# Predictions of a model fitted to DFT

SnBaO3 [#221], potassium on the barium site by ML-HSE06 (remark: further charges may be stable) -> transition level above valence band (+1/0) 0.05 eV
Au(001) on a Li3PO4(010) substrate by ML-r2SCAN+rVV10 with HSE06 band edges -> electron barrier 4.95 eV
Al3Pt2Sr [#12], (10-1) facet by ML-r²SCAN -> work function 3.54 eV
tetragonal SnO2(110) deposited on L12 NbRh3(111) by ML-r2SCAN+rVV10 (remark: this method failed a lab check) -> work of separation 2.58 J/m²